Neural-network predictions for possibly hypothetical materials (not simulated directly).

## DySc28Ni5As7P16 in P3m1
ML-r2SCAN results
plasma energy: 1.9 eV